Within ML-r²SCAN, Ti3Fe3TcRu4N (C2/c) is found to have a cohesive energy of 5.85 eV per atom.
Within ML-r²SCAN, Rb3HfF7 (Cm) is found to have a cohesive energy of 4.92 eV per atom.
Ag3Y2RbTe5 (Cmcm, orthorhombic) was studied in ML-r2SCAN+rVV10, where its cohesive energy equals 3.86 eV per atom.
CaO2P (Pnma) was studied in ML-r²SCAN, where its cohesive energy equals 5.33 eV per atom.